{"compound": "WSi2N4", "space_group": "R3m", "method": "ML-HSE06", "predicted band gap [eV]": 2.62}
{"compound": "K2GeSeS2", "space_group": "C2/m", "method": "ML-r2SCAN+rVV10", "remark": "without LO-TO splitting", "highest zone-center phonon frequency [cm⁻¹]": 427}
{"compound": "Ia-3 Lu2O3(100) on Fm-3m Xe(100)", "method": "ML-r2SCAN+rVV10 with HSE06 band edges", "valence offset (film less substrate) [eV]": 1.81}
{"compound": "amorphous 41.2ZrO2–41.2TiO2–17.6Nb2O5 (mol%)", "method": "ML-r2SCAN+rVV10", "remark": "a learned potential made the glass", "Young's modulus [GPa]": 111}
{"compound": "Si0.6875Ge0.3125/Si0.3125Ge0.6875 on Si0.03125Ge0.96875(110)", "method": "ML-HSE06 with spin–orbit coupling", "remark": "this method failed a lab check", "electron barrier from the first layer into the second [eV]": 0.23}
{"compound": "Ba6Y23 intermetallic", "space_group": "Fm-3m, #225", "system": "pair of Ba_Y and Y_Ba antisite defects, charge: 0", "method": "ML-r2SCAN", "energy to exchange two nearby atoms [eV]": 0.23}
{"compound": "TiIrSb (titanium iridium antimonide)", "space_group": "F-43m, #216", "method": "ML-r2SCAN", "formation energy [eV per atom]": -0.94}
{"compound": "a-Zr0.83Hf0.17O1.687N0.209", "method": "ML-r2SCAN+rVV10", "remark": "a learned potential made the glass", "Young's modulus [GPa]": 145}